Estimates, from a fitted model

For each compound: ML-estimated a-axis length [nm]; ML-estimated bulk modulus [gigapascals]; ML-estimated Hill shear modulus [gigapascals]; ML-estimated volume per atom V₀ [Å³]
hexagonal TiZn1.96Ni0.04 [No. 194], 0.584 113 63 15.11
tetragonal W3Li2P2O15 [No. 141], 0.64 74 43.4 12.08
K3Mg20Al14 [Pm-3m], 0.82 44.8 23.6 22.4
hexagonal SnHgGd [No. 186], 0.463 63 33.5 25.5
YGd2FO4 [P4/mmm], 0.540 129 64 14.36
tetragonal Mg2B2P0.72Ir4.75Pt0.25 [No. 127], 1.00 248 106 12.67
tetragonal Fe4PrSi8 [No. 139], 0.73 153 107 13.68
hexagonal CCsHgO3 [No. 187], 0.67 28.1 10.3 19.00
hexagonal CsGeP [No. 186], 0.470 30.2 17.7 30.3
rhombohedral TlErAs2 [No. 166], 0.409 65 31.8 24.6
tetragonal Cs4CdI6 [No. 128], 1.19 10.1 5.1 48.2
rhombohedral Ca3Si9B36N [No. 160], 0.83 156 125 10.17
rhombohedral HfNH [No. 166], 0.353 172 109 10.18
tetragonal Gd2NdO4Br [No. 123], 0.405 88 41.9 17.37
cubic SnCdK2 [No. 225], 0.76 17.7 9.2 36.6
hexagonal V3CsS2O12 [No. 173], 0.78 38.7 27.1 14.02
tetragonal NaMn0.9Zn0.1P [No. 129], 0.403 43.6 27.4 18.96
cubic VLi2In [No. 216], 0.65 47.5 25.8 17.27
tetragonal Ca0.71Sr0.29Co1.93As2 [No. 139], 0.399 63 42.7 17.18
cubic SnTb3C [No. 221], 0.477 86 65 23.3
tetragonal BiHf3C [No. 140], 0.575 135 68 18.69
tetragonal AgCrMgF6 [No. 136], 0.618 75 30.6 12.62
hexagonal PdNdMg [No. 189], 0.77 64 20.7 22.7
cubic ZnSc3Cl [No. 221], 0.482 69 41.0 21.1